Crystal  Space group  Method  Result
Ga8AuPd6  No. 148  ML-r²SCAN  elastic stiffness constant C33 209 GPa
orthorhombic HfGeTe4(010)/monoclinic Y2SiO5(11-1)  -  ML-r2SCAN+rVV10 with HSE06 band edges  conduction band step from Y2SiO5 to HfGeTe4 -3.10 eV